Estimates, from a fitted model

For each compound: ML-estimated band gap E_g [electron-volts]; ML-estimated static permittivity; ML-estimated hardness [GPa]; ML-estimated Debye temperature Θ_D [kelvin]
Ca₃Ga₂Sb₃N₉: 2.32 14 7.8 401
NaClF₄: 4.64 5.4 0.63 228
Na₂HgGe₂S₅.₈Se₀.₂: 2.65 10 1.58 203
Ca₄HfAs₄: 0.97 16 3.97 278
CsCeCuSe3: 1.41 12 1.69 172
Be0.98Mg0.02Se: 3.96 7.4 4.36 445
SiTe₀.₄S₁.₆: 2.85 6.3 1.99 198
Cs3Ta4Ag9S16: 2.59 6.4 1.30 139
In₃Cl₇: 3.76 10 0.64 153
Ag₃NbS₄: 2.44 5.5 1.44 182
Br₃Dy₀.₉₈La₀.₀₂: 4.77 7.1 0.76 139
As₀.₉₆P₀.₀₄: 0.71 20 1.75 246
CoY₂O₄: 2.99 15 8.7 460
Ge0.92Sn0.08Se: 1.10 28 1.34 214
BaSr₃Gd₂O₉: 3.04 18 4.43 342
Bi₁.₆₂Sb₀.₃₈Te₃: 0.15 140 0.82 161